# Learned estimates of DFT results (not calculations)

amorphous Zr57Al43 oxynitride with 62% N by ML-r2SCAN with HSE06's shift (remark: a learned potential made the glass; this method failed a lab check) -> estimated Tauc bandgap E$_g$ 3.17 eV
a-In$_{22.2}$Ge$_{11.5}$Sn$_{3.3}$O$_{63}$ by ML-r2SCAN+rVV10 (remark: a learned potential made the glass) -> density 6.14 g/cm^3